# Predictions of a model fitted to DFT (not calculations)

When interstitial B in In3AlAs4 [P-43m] is calculated with an ML model of the study of a defect (r2SCAN+rVV10, against HSE06's band edges) (remark: further charges may be stable), the defect formation energy (DFE) with EF at the center of the band gap, under defect-favoring growth conditions is 4.13 eV.
When CaH₄P₂O₈ [P-1, triclinic] is calculated with ML-DFT (r2SCAN), the hole effective mass is 13.2 m_0.
When a Cd₃Si/HfO₂ stack, with 7 O/nm² at the interface is calculated with ML-DFT (r2SCAN) (remark: a learned potential made the glass; this method failed a lab check), the gate electrode EWF is 4.58 eV.
We ran ML-r2SCAN+rVV10 on NiSeI2 [P21/m] and found that its bulk modulus B is 23.8 GPa.
When C₁₅H₁₈BrOMo [P2₁, monoclinic] is calculated with ML-r2SCAN+rVV10, the effective mass of electrons is 14.5 m_0.
We ran ML-DFT (r2SCAN) on BaPtAl₂ [Cmcm, orthorhombic] and found that its bulk modulus B is 58 GPa.
We ran ML-r2SCAN with HSE06 band edges on nickel incorporated on the copper sublattice in YCuTeSe [P2₁/c, monoclinic] (remark: further charges may be stable) and found that its (+/0) donor level above the valence band is 0.26 eV.
When Ra₂U₂O₇ [Cmcm, orthorhombic] is calculated with ML-r2SCAN+U, the hole effective mass is 29.8 m_0.
When 1L-h-BN/ZrSiTe is calculated with ML-r2SCAN+rVV10, the energy per unit area to separate the interface into unrelaxed slabs is 0.25 J m-2.
We ran ML-r2SCAN+U on HfSrNiF₇ [P2₁/c, monoclinic] and found that its effective mass of electrons is 21.9 m_0.
We ran ML-DFT (r2SCAN) on Ta3Mn2FeCo18 [P4/mmm] and found that its unscreened plasma frequency is 3.12 eV.
We ran ML-r2SCAN with HSE06 band edges on Ni on P's site in P [Fd-3m] (in the growth that favours it most) (remark: further charges may be stable) and found that its defect formation energy with EF halfway between the VBM and CBM is 2.13 eV.
When amorphous W82Nb12La6 is calculated with ML-DFT (r2SCAN) (remark: a learned potential made the glass), the volumetric mass density is 15.77 g/cm^3.
When Li₂Cd₃Br₈ [C2/m, monoclinic] is calculated with ML-r2SCAN+rVV10, the shear modulus G is 9.0 GPa.
We ran ML-r2SCAN+rVV10 on Na₂Ca₃Cl₈ [C2/m, monoclinic] and found that its hole effective mass is 5.1 m_0.
We ran ML-r2SCAN+U on K2MnGeF6 [R-3] and found that its effective mass of electrons is 1.11 m_0.